Estimates, from a fitted model

# ML-estimated energy of formation [eV/at.]; ML-estimated melting point [K]
RbBrCl6 -0.65, 311
YGa5Ni -0.50, 1177
Sr3AsSb [Pnma] -1.2, 1670
MnGePt2 -0.50, 1337
BaRu 0.14, 1128
MnSi3 -0.22, 1402
Cu1.81Ni0.19O -0.65, 1449
FeBr2O6 [P21] -0.34, 592
Cs24Hg136 -0.16, 396
TiFe5 -0.12, 1613
Ti5Ir3 -0.75, 2128
lithium scandium tetrafluoride -3.9, 1102
Tb4P6O21 -3.2, 1614
H3BN2 -0.50, 485
Sr2Pr2CuF12 -3.8, 1268
HfSn3 -0.32, 1242